formula, functional, unrelaxed separation energy per unit area [J m⁻²]
CoSi2(111)/1L BiOI junction, ML-r2SCAN+rVV10, 0.28